rhombohedral Y₈ZnTe₃S₃ [R3̄m, no. 166] by ML-r2SCAN+rVV10 → unscreened free-carrier plasma energy ħω_p 2.33 eV
orthorhombic Hf₈NbV₇W₈ [Imma, no. 74] by ML-r²SCAN → unscreened free-carrier plasma energy ħω_p 3.06 eV